Values estimated by a neural network.

ML-r²SCAN+rVV10 with HSE06 band edges run on Na(110) deposited on Sc2Si2O7(110) finished: electron barrier = 0.92 eV
an ML model of the study of adsorption in HSE06 (starting from r²SCAN+rVV10's structures) run on Y4MgHf2O12(02-1) surface (space group P-1) finished: adsorption energy of H by HSE06 = -2.16 eV
ML-GW (G0W0 from r²SCAN) run on Ca2O(BO3)2 (space group Pa-3) finished: predicted band gap = 7.73 eV
an ML model of a learned potential run on a-(SiO2)0.653(SrO)0.249(Al2O3)0.036(TiO2)0.062 finished: density = 2.89 g/cm³
ML-r²SCAN on a learned potential's paths run on Yb3Ni13B2 (space group P6/mmm), Yb_{i} diffusion, path: the easiest finished: migration barrier = 1.31 eV
ML-HSE06 with spin–orbit coupling run on AlAsP (P content 43.75%)/InGaP (In content 31.25%) interface, coherently strained to (110)-oriented InP (remark: this method failed a lab check) finished: electron barrier from the first layer into the second = -0.19 eV
an ML model of the study of adsorption in HSE06 (starting from r²SCAN's structures) run on Hf2Ni2Sn3(010) surface (space group Cmcm) finished: adsorption energy of H by HSE06 = -0.22 eV
ML-r²SCAN+U, with HSE06's ε∞ run on CGeO3 (space group R-3) finished: static permittivity = 9.3
ML-r²SCAN and HSE06 run on CaCd3H4O7 (space group Cc) finished: electronic permittivity = 3.28
ML-r²SCAN+rVV10 run on amorphous Si10Se72Te18 (remark: a learned potential made the glass) finished: formation energy = -0.05 eV/atom
an ML model of the study of adsorption in HSE06+D4 (starting from r²SCAN's structures) run on HfTiC2(110) surface (space group P4/mmm) finished: adsorption energy of H by HSE06+D4 = -0.81 eV
ML-r²SCAN+U run on Cs2BaTl2CoF8 (space group I4/mmm) (remark: without LO-TO splitting) finished: top optical phonon = 415 cm-1
ML-r2SCAN run on film of crystalline W3Ta on amorphous Al2O3, with 7 O/nm² at the interface (remark: a learned potential made the glass) finished: unrelaxed work of separation = 1.77 J/m²
ML-HSE06 with spin–orbit coupling run on In0.75Al0.25As0.3125P0.125Sb0.5625/HgMgTe (Hg content 56.25%) interface, coherently strained to (001)-oriented CdTe (remark: this method failed a lab check) finished: electron barrier from the first layer into the second = 0.25 eV
ML-r²SCAN+rVV10 with HSE06 band edges run on F-43m GaN(100) on I-42d CdGeAs2(100) finished: valence offset (film less substrate) = -1.72 eV
ML-r2SCAN run on YFe5(11-22) surface (space group P6/mmm) finished: work function = 3.72 eV
ML-r²SCAN+rVV10 run on tetragonal SmSF(001)/cuprite Cu2O(111) (remark: this method failed a lab check) finished: work of separation = 1.17 J/m²
ML-r²SCANh run on Li2Zn4W4SiO16Cl6 (space group C2/m) finished: static permittivity = 11.3
ML-r²SCAN+rVV10 run on hexagonal V2AlC(0001)/monoclinic MnPS3(001) (remark: this method failed a lab check) finished: work of separation = 2.88 J/m²
ML-r²SCAN+U run on zinc metastannate (space group Pmm2) finished: bulk modulus = 186 GPa
ML-r2SCAN run on interface between IrO2 and α-Ga2O3(0001) finished: interface energy = 1.25 J/m²
an ML model of a dielectric-dependent hybrid with spin–orbit coupling run on YAlO3/NaTaO3 interface, coherently strained to (001)-oriented SrTiO3 (remark: this method failed a lab check) finished: electron barrier from the first layer into the second = -2.66 eV
ML-r2SCAN run on LiY4Mg2VAgO11 (space group Cmmm) finished: hole mass = 14.7 m_e
ML-r2SCAN run on tungsten containing dissolved iodine at 400 kelvin finished: free energy of segregation to grain boundaries = -2.37 eV